Estimates from a network trained on simulations for real and hypothetical materials (not first-principles results):

With ML-r2SCAN, we obtain for amorphous Te-As-Ge-Sb (20 at.% As, 19 at.% Ge and 13 at.% Sb, balance Te) (remark: a learned potential made the glass) an ε(0) of 28.6. Calculations on Y2Au on Si(110) with ML-r2SCAN yield an interfacial energy per unit area (γ_int) of -0.16 J m⁻².